Machine-learning estimates for possibly hypothetical materials (not first-principles results):

amorphous As54Ge16Se30
functional: ML-r²SCAN+D3
remark: a learned potential made the glass
E_form: 0.01 eV atom⁻¹

SrGaGeN3 (P21, #4), interstitial N, optimal growth conditions for forming the defect
functional: ML-r²SCAN with HSE06 band edges
remark: further charges may be stable
formation energy with the Fermi level at midgap: 4.06 eV

ZrAg2Pd3C2 (Cmcm, #63)
functional: ML-r2SCAN
shear elastic modulus: 52 GPa

Co4CO4 (Cmc21, #36)
functional: ML-evGW0
estimated energy gap: 1.91 eV

amorphous Si66Al20Sr14 oxynitride with 20% N
functional: ML-r2SCAN
remark: a learned potential made the glass
E_form: -2.61 eV atom⁻¹

In0.25Al0.625Ga0.125As0.25P0.75–In0.5Al0.1875Ga0.3125P heterointerface, strained to GaAs (110)
functional: ML-HSE06 + SOC
remark: this method failed a lab check
barrier height for holes going from the first layer to the second layer: -0.08 eV

a-Zr0.42W0.26Zn0.19Si0.13Ox
functional: ML-r2SCAN
remark: a learned potential made the glass
static dielectric constant: 14.4

Sr2TeI2 (Ibam, #72)
functional: ML-r²SCAN+rVV10
electron effective mass: 0.57 m_e

cubic Li3Sb(100) contacted by hexagonal LaGa2(0001), coincidence cell 3
functional: ML-r²SCAN+rVV10 with HSE06 band edges
remark: this method failed a lab check
electron injection barrier: 0.55 eV

amorphous B0.9Ca0.1O1.45 on 4H-SiC
functional: ML-r²SCAN with hybrid band edges
remark: a learned potential made the glass; this method failed a lab check
barrier height for electrons going from the semiconductor to the insulator: 3.10 eV

indium monophosphide (F-43m, #216), Fe on the In site, optimal growth conditions for forming the defect
functional: ML-r²SCAN+rVV10 with HSE06 band edges
remark: further charges may be stable
formation energy with the Fermi level at midgap: 1.57 eV

Cd2NiYO5 (110) (Ima2, #46)
functional: ML-r2SCAN
surface energy: 1.09 J m-2

a-Hf0.58P0.24Ge0.1Ti0.08Ox
functional: ML-r²SCAN+rVV10
remark: a learned potential made the glass
E_form: -3.18 eV atom⁻¹

SnV4O9 (P4/n, #85), at T = 300 K
functional: ML-r²SCAN+U
monoisotopic lattice thermal conductivity: 4.3 W m-1 K-1

CdS–CdSSe (Se fraction 0.3125) heterointerface, strained to InP (001)
functional: ML-HSE06 + SOC
remark: this method failed a lab check
barrier height for electrons going from the first layer to the second layer: -0.05 eV

Fe5Co6Zn (Immm), neutral Zn vacancy, Zn-rich
functional: ML-r2SCAN
energy of formation: 2.33 eV